InP (100)–BeCu interface; ML-r²SCAN with HSE06 band edges (remark: this method failed a lab check); φBn: 0.33 eV
MgAg (space group #221), (110) facet; an ML model of the study of adsorption in HSE06+D4 (starting from r²SCAN's structures); adsorption energy ΔE_F calculated with HSE06+D4: -1.82 eV